Machine-learning estimates, not calculations

With ML-estimated r2SCAN+rVV10, we obtain for rhombohedral CdCl$_2$ (0001) on top of orthorhombic GeF$_2$ (101) a work of separation of 0.15 J/m².
With ML-estimated r2SCAN+rVV10, we obtain for orthorhombic Mo$_2$C (010) on top of trirutile MgSb$_2$O$_6$ (101) (remark: this method failed a lab check: work of separation) a work of separation of 2.77 J/m².
With ML-estimated r2SCAN+rVV10, we obtain for bcc Cr (110) on top of K2NiF4-type Ba$_2$ZrS$_4$ (001) (remark: this method failed a lab check: work of separation) a work of separation of 1.42 J/m².
Calculations on Pb (001) on an orthorhombic perovskite-type CaTiO$_3$ (100) substrate with ML-estimated r2SCAN+rVV10 (remark: this method failed a lab check: a work of adhesion's change between two substrates) yield a work of separation of 0.41 J/m².
With ML-estimated r2SCAN+rVV10, we obtain for tetragonal Ir$_3$Si (001) on top of hexagonal YCu$_5$ (10$\bar{1}$0) a work of separation of 4.38 J/m².
Calculations on hexagonal YSF (0001) on top of orthorhombic Ag$_2$O$_3$ (110) with ML-estimated r2SCAN+rVV10 yield a work of separation of 1.47 J/m².
Calculations on orthorhombic SrCaSn (100) on top of cubic Li$_2$Te (110) with ML-estimated r2SCAN+rVV10 yield a work of separation of 0.69 J/m².
With ML-estimated r2SCAN+rVV10, we obtain for I41md TaP(001) on Fm-3m RaF2(111) (remark: this method failed a lab check: work of separation) a work of separation of 1.14 J/m².